These calculated values have been blurred a little, so none is exact

approximate HSE06 hybrid DFT gives a La–W defect pair (LaHf–WHf) in m-hafnium oxide a binding energy (positive if they attract) (La_Hf(0) + W_Hf(+2) → La_Hf–W_Hf(+2)) of 0.32 eV.